compound	space group	method	predicted band gap with SOC [eV]
Mg2ZrCuAu4S7	P-1	ML-HSE06	0.9
ordered Hf<sub>1.5</sub>Zr<sub>0.5</sub>Tc	P4/mmm, tetragonal	ML-r2SCAN	0.0